Cd3TeO2 (P-1) / ML-r2SCAN+rVV10 / conduction-band effective mass 0.126 mₑ
melt-quenched amorphous W–N (49 at.% W and 51 at.% N, ρ = 2.151 g/cm³) / ML-r2SCAN meta-GGA (remark: a learned potential made the glass) / static dielectric constant ε0 14.3
YPt2(100) contact to MgO(100), lattice match 2 / ML-r2SCAN+rVV10 with HSE06 band edges (remark: this method failed a lab check) / n-SBH 3.03 eV
Ni(001)/RuO2(101) / ML-r2SCAN+rVV10 (remark: this method failed a lab check) / interfacial work of separation 3.06 J m-2
Cl5CsHo (#15) / ML-HSE06 hybrid DFT (remark: 4f levels left out) / predicted energy band gap 2.34 eV
InBi on c-BN(110) / ML-r2SCAN with HSE06 band edges (remark: this method failed a lab check) / n-SBH 2.26 eV
Ag2CoS4Sn (#82) / ML-r2SCAN+rVV10 / compression modulus 66 GPa
Sr2Si(100)/MgAl2O4(110) stack / ML-r2SCAN+rVV10 with HSE06 band edges / VBM of Sr2Si relative to MgAl2O4 4.75 eV
(211) GaPd2Ta surface (#225) / ML-r2SCAN meta-GGA / E_vac − EF 4.46 eV
(511) Ba6O8Zr surface (#225) / ML-r2SCAN meta-GGA / γ_surf 0.62 J m-2
tungsten, dilute Mo impurity / ML-r2SCAN meta-GGA / solution energy E_sol (elemental solute reference) -0.11 eV
Eu2O7Ta2 (#63) / ML-HSE06 hybrid DFT / predicted energy band gap 0.39 eV
O3STi4 (#194) / ML-r2SCAN+rVV10 / modulus of rigidity (G) 125 GPa
Ba6Ga4O15Y2 (#13) / ML-r2SCAN meta-GGA / ΔHf -2.90 eV per atom
(110) Al2CuPd surface (#225) / ML-r2SCAN+rVV10 / γ_surf 1.43 J m-2
zinc phosphorus trisulfide (#12) / ML-r2SCANh / predicted energy band gap 3.29 eV
AgSn5Sr2 (#107) / ML-r2SCAN meta-GGA / predicted energy band gap 0.00 eV
O12P4Pb (#15) / ML-HSE06 hybrid DFT / predicted energy band gap 3.43 eV
(001) Ca2MoSn2Sr2Ta3Zn2 surface (#12) / an ML model of the study of adsorption in HSE06+D4 (starting from r2SCAN's structures) / energy of adsorption of oxygen from D4-corrected HSE06 -1.17 eV
amorphous Ca0.9Al0.1O1.05/GaAs interface / ML-r2SCAN with hybrid band edges (remark: a learned potential made the glass; this method failed a lab check) / conduction band offset (barrier for electrons) 1.55 eV
AgBaBe3Hf (#164), paired Ag-on-Be and Be-on-Ag antisites, charge: 0 / ML-r2SCAN meta-GGA / E_f (close antisite pair) 0.30 eV
Ba3KNa5O6 (#11) / ML-r2SCAN+rVV10 / compression modulus 60 GPa
yttrium phosphate (#141), magnesium incorporated on the yttrium sublattice (MgY) / ML-DD-RSH-CAM (remark: further charges may be stable) / acceptor level (0/−) above Ev 2.07 eV
TiN(001)/β-silicon nitride-type Si3N4(0001) / ML-r2SCAN+rVV10 (remark: this method failed a lab check) / interfacial work of separation 1.84 J m-2